formula, space group, case, theory, remark, result
AgZn on AlP(001), -, -, ML-r²SCAN with HSE06 band edges, this method failed a lab check, electron barrier 0.91 eV
silver indium hafnium oxide Ag3InHfO5, "Cc, monoclinic", -, ML-HSE06, -, estimated band gap 2.04 eV
Cr3Co12Mo21W28, Pnn2, -, ML-r²SCAN, -, shear modulus 140 GPa
francium iron chloride FrFe2Cl7, "P2/c, monoclinic", -, ML-r²SCAN+U+rVV10, -, hole mass 8.4 m_e
RbZn3, P63/mmc, -, ML-r²SCAN+rVV10, -, formation energy 0.03 eV per atom
La3TiSe6, Cmc21, -, ML-HSE06, -, estimated band gap 1.67 eV
beryllium gallium tin nitride BeGa2SnN4, "Pmn2_1, orthorhombic", (010)-oriented surface, ML-r²SCAN, -, ionization potential 5.80 eV
MgPd(110)/Ge2Sb2Te5(0001), -, -, ML-r²SCAN+rVV10 with HSE06 band edges, this method failed a lab check, electron barrier -0.04 eV
cesium lithium chromate, "F-43m, cubic", -, ML-HSE06, -, estimated band gap 4.36 eV
cesium potassium sulfide Cs3KS4, "Pmm2, orthorhombic", "(010)-oriented surface, from the bulk band edges", ML-r²SCAN+rVV10, -, ionization potential 2.86 eV
AgNp(PO4)2, "P-1, triclinic", -, ML-r²SCAN, -, mean electron effective mass 16.6 electron masses
La3NTe3, C2/m, -, ML-r²SCAN+rVV10, -, formation energy -1.87 eV per atom
"WSe2(0001) covered by LiI(100), coincidence cell 2", -, -, ML-r²SCAN+rVV10 with HSE06 band edges, -, valence offset (film less substrate) -1.11 eV
LaSmTa2O8, C2, "O migration by the vacancy mechanism, charge: -2, path: the easiest", ML-r²SCAN on a learned potential's paths, -, migration barrier 0.57 eV
junction between In0.25Ga0.75As0.75Sb0.25 and InP on InP(001), -, -, ML-HSE06 + spin-orbit coupling, this method failed a lab check, hole barrier from the first layer into the second 0.70 eV
calcium fluoride, "Pnma, orthorhombic", point defect Y_Ca, ML-r²SCAN with HSE06 band edges, further charges may be stable, transition level above valence band (+1/0) 8.58 eV